At the ML-r2SCAN and HSE06 level, K6Na4TlInO8 [P21/c] shows a static permittivity of 9.9.

At the ML-PBE0 level, Ba9La2HoTi3Al3O24 [Pc] shows a static permittivity of 25.7.

According to ML-r2SCAN and PBEsol+U, La1 O6 Ta1 Ti1 [Pna21, No. 33] has a static permittivity of 56.1.

According to ML-r2SCAN meta-GGA, BaSm2PtO5 [P4/mbm] has a static permittivity of 23.3.

According to ML-r2SCAN+U and HSE06, coffinite (uranium(IV) silicate) has a static permittivity of 12.9.

At the ML-r2SCAN+U, with HSE06's ε∞ level, Ba2MgNiB4O10 [Pnma] shows a static permittivity of 8.3.

According to ML-r2SCAN meta-GGA, Ba1 Ca1 F4 [Cmc21, No. 36] has a static permittivity of 9.8.

According to ML-r2SCAN meta-GGA, P1 S2 Se2 Y1 [P-1, No. 2] has a static permittivity of 8.3.

According to ML-r2SCANh, Be1 C2 Cd1 N4 [I-42d, No. 122] has a static permittivity of 7.1.

At the ML-r2SCAN+U and HSE06 level, Ge2 O6 V1 [P42/mnm, No. 136] shows a static permittivity of 22.8.

According to ML-r2SCAN and HSE06, Ni1 O4 Te1 [P21/c, No. 14] has a static permittivity of 10.4.

At the ML-r2SCAN meta-GGA level, nickel orthotitanate [Fd-3m, No. 227] shows a static permittivity of 11.3.

According to ML-r2SCAN meta-GGA, Ba3 La4 O9 [R3, No. 146] has a static permittivity of 29.9.

At the ML-r2SCAN meta-GGA level, As5 O14 Tl3 [P31m, No. 157] shows a static permittivity of 13.7.

According to ML-r2SCAN+U and HSE06, barium tungstate [Cmmm, No. 65] has a static permittivity of 22.9.

According to ML-r2SCANh, Al1 As4 Li1 Si2 [I-4, No. 82] has a static permittivity of 10.7.